Machine-learning estimates, not calculations

According to ML-predicted r2SCAN+rVV10, the TmAu(110)/Sr3GeO(100) interface (remark: this method failed a lab check: work of separation) has a work of separation W_sep of 1.2 J m⁻².